About these data: all values are estimated by a machine-learned model of the named method and are neither calculated nor measured. Some random noise has been added.

In the ML-r2SCAN+rVV10 description of the Ru(0001)-on-Ti-terminated PbTiO₃(100) (tetragonal perovskite type) interface carrying B at an areal density of 6.9 nm^-2 (remark: this method failed a lab check: a work of adhesion's change between two substrates), the film-substrate work of separation (including relaxation, with the impurity remaining on the surface where it is more stable) is 3.0 J/m².
For the Cr interstitial attached to the vacancy-dopant cluster Al2V in diamond cubic silicon (Fd3̄m), the ML-HSE06 trap binding energy (last interstitial only, all species neutral, positive if trapped) is 2.3 eV.
Q: What is the ML-r2SCAN relaxed film-substrate work of separation for the Re(0001)/TaN-terminated TaN(11-21) (ε-TaN structure) junction incorporating 3.8e14 atoms/cm² of B (remark: not checked against measurements)? A: 3.7 J/m².
With ML-HSE06, the binding energy (positive if bound) for neutral pair from neutral constituents for a defect pair of vanadium at the germanium position and sodium at the germanium position in zincblende Si0.5Ge0.5 (ordered alloy structure) is 1.9 eV.
The ML-HSE06 binding energy (positive if they attract) (between neutral defects) for Sr incorporated on the Ge sublattice neighboring Y incorporated on the Ge sublattice (SrGe–YGe) in zinc-blende Si0.5Ge0.5 (ordered alloy structure) is 1.08 eV.
The pair binding energy for neutral defects (energy released on pairing) that ML-HSE06 assigns to O-site H neighboring an interstitial Pd atom in magnesium oxide (MgO) is 5.96 eV.
We consider Ag on the Al site next to Br on the As site in B3 aluminium arsenide, for which the ML-HSE06 binding energy Eb for neutral pair from neutral constituents (energy cost of separating the pair) is about 3.0 eV.
Result for interstitial C next to interstitial F in CaF2 (Fm-3m), ML-HSE06 level, association energy (energy released on pairing) for neutral defects: 3.57 eV.
Next is one vanadium atom in an interstitial position at the interface of Re on SiGe(110) (remark: an idealized interface), where ML-r2SCAN puts the best-site segregation energy at -2.47 eV.
